Surrogate-model predictions

Within ML-predicted r²SCAN+rVV10, Fm-3m Al(111) on a P-6m2 WN(0001) substrate is found to have a work of separation of 5.3 J/m².